1. monoclinic Bi$_{2}$Se$_{3}$O$_{10}$(100)/trigonal SiO$_{2}$(10$\bar{1}$0) junction: ML-r2SCAN+rVV10 (remark: this method failed a lab check) interface separation energy 2.0 J m-2
2. tetragonal BaO$_{2}$(001)/cubic CdS(100) junction: ML-r2SCAN+rVV10 (remark: this method failed a lab check) interface separation energy 0.6 J m-2